Estimated by a model fitted to DFT

Formula & Symmetry & Case & Method & Remark & Result \\
\hline
zinc-blende ZnS & F-43m & Fe on Zn's site next to Sn on Zn's site & ML-HSE06 & - & binding energy for Fe_Zn(0) + Sn_Zn(+2) → Fe_Zn–Sn_Zn(+2) 0.2 eV \\
quartz-type GeO2 & - & 0 state of vacancy-assisted C on O sites (with V_O) & ML-estimated r2SCAN & - & activation energy for migration 3.03 eV \\
2H-WSe2 & - & interstitial vanadium atom paired with F on the Se site & estimated HSE06 & - & binding energy E_b (energy cost of separating the pair) for F_{Se}[0] + vanadium_{i}[+2] → (F_{Se}-vanadium_{i})[+2] 0.45 eV \\
HfZrO4 & Pc & La_Zr substitution paired with a Sc_Hf substitution, an ordered alloy & ML-HSE06 & shallow levels aren't counted & (+1/0) level measured from the valence band maximum 0.65 eV \\
θ-Al2O3 & - & lutetium atom occupying an aluminum site paired with a Na_i interstitial & ML-predicted HSE06 & - & complex binding energy, Lu_Al(0) + Na_i(+1) → Lu_Al–Na_i(+1) 0.15 eV \\
monoclinic ZrO2 & - & nearest-neighbour configuration of a single C interstitial and substitutional As on the Zr site & surrogate HSE06 & shallow levels aren't counted & thermodynamic charge transition level (-1/-3) from the valence band 4.03 eV \\
monoclinic HfO2 & - & 1NN complex of a single Mg atom replacing Hf with Cu occupying one Hf site & estimated HSE06 & shallow levels aren't counted & CBM-referenced depth of ε(0/-1) 4.8 eV \\
cubic BN & - & Pd(i), q = +2 & estimated r2SCAN & - & migration enthalpy 1.5 eV \\
rutile SnO2 & P42/mnm & 1NN complex of Te at a site normally held by O with I on the O sublattice & estimated HSE06 & - & binding energy (positive if they attract) (I_O(+1) + Te_O(+6) → I_O–Te_O(+7)) -1.09 eV \\
β-Ga2O3 & - & Li_i interstitial beside interstitial H & estimated HSE06 & - & binding energy (positive if they attract) (between neutral defects) 0.03 eV \\
4H-SiC & P63mc & 1NN complex of a single Au atom replacing Si with N at an interstitial site & ML-HSE06 & shallow levels aren't counted & +1/0 level, VBM-referenced 0.56 eV \\
wurtzite GaN & P63mc & Sc at a site normally held by Ga with a single Co interstitial as its nearest neighbour & estimated HSE06 & shallow levels aren't counted & E(+2/+1) − E_VBM 1.33 eV \\
zircon, ZrSiO4 & - & Te_O-Cu_i pair & ML-predicted HSE06 & - & charge-neutral pair binding energy 0.84 eV \\
bromellite (BeO) & - & Lu_Be-N_i complex & ML-predicted HSE06 & - & defect-pair binding energy for Lu_Be(+1) + N_i(+2) → Lu_Be–N_i(+3) -1.12 eV \\
wurtzite AlN & - & vacancy of Al next to interstitial Li & ML-HSE06 & - & neutral binding energy 6.02 eV \\
zinc-blende GaAs & F-43m & Ge occupying one Ga site paired with P at a site normally held by Ga at nearest-neighbour distance & ML-estimated HSE06 & - & E_B (neutral) 0.13 eV \\
α-quartz SiO2 & - & Li interstitial paired with an extra, interstitial Si atom & estimated HSE06 & shallow levels aren't counted & position of the +1/0 level above the VBM 4.87 eV \\
zinc-blende SiGe & F-43m & Zr_Si substitutional defect with the As-on-Si substitution as its nearest neighbour, an ordered alloy & estimated HSE06 & - & binding energy (positive if they attract) (between neutral defects) 0.04 eV \\
LiTaO3 & R3c & Ru interstitial with charge +2, rhombohedral & surrogate r2SCAN & - & diffusion barrier 2.36 eV \\
wurtzite ZnO & P63mc & complex of Ga at an O site and Sc replacing a Zn atom & ML-HSE06 & - & binding energy associated with Ga_O(-1) + Sc_Zn(+1) → Ga_O–Sc_Zn(0) 0.78 eV \\
beta-Si3N4 & P63/m & Ba on Si's site next to O on N's site & estimated HSE06 & shallow levels aren't counted & -1/-3 ionization level above the VBM 5.38 eV \\
ZrN & - & P substituting Zr and migrating via a Zr vacancy, rock-salt & ML-predicted r2SCAN & - & migration barrier 3.15 eV \\
cubic Sc2O3 & Ia-3 & interstitial Fe atom directly beside the Sc vacancy & ML-HSE06 & shallow levels aren't counted & energy of the +3/+2 transition above the valence band top 0.79 eV \\
molybdenite (MoS2) & P63/mmc & complex of I substituting for S and Nb at a site normally held by Mo at nearest-neighbour separation & surrogate HSE06 & - & binding energy with pair and constituents neutral 2.01 eV \\
hexagonal La2O3 & - & As on La's site next to In on La's site & ML-HSE06 & - & binding energy (positive if they attract) (As_La(+2) + In_La(0) → As_La–In_La(+2)) 0.4 eV \\
BAs & F-43m & Cr interstitial in charge state +1, zinc-blende & ML-estimated r2SCAN & - & migration barrier 2.11 eV \\
rutile (TiO2) & - & interstitial H next to interstitial Mn & ML-estimated HSE06 & - & energy released by the reaction H_i(+1) + Mn_i(+2) → H_i–Mn_i(+3) 0.09 eV \\
zinc-blende GaP & - & In on Ga's site next to Zn on Ga's site & ML-estimated HSE06 & - & reaction energy gain for In_Ga(0) + Zn_Ga(-1) → In_Ga–Zn_Ga(-1) 0.01 eV \\
HfSiO4 & - & interstitially diffusing Mo in the +4 charge state, zircon-type & surrogate HSE06 & - & migration barrier 1.18 eV \\
litharge-type SnO & - & Te_O-V_O complex & surrogate HSE06 & - & binding energy with the Fermi level at the conduction band's bottom 0.6 eV \\
YOF & R-3m & 0 state of Si atom at an interstitial site, rhombohedral & estimated r2SCAN & - & migration barrier 1.49 eV \\
CaF2 & Fm-3m & Au migration by the interstitial mechanism, fluorite-type, charge +3 & ML-estimated HSE06 & - & activation energy for migration 2.29 eV \\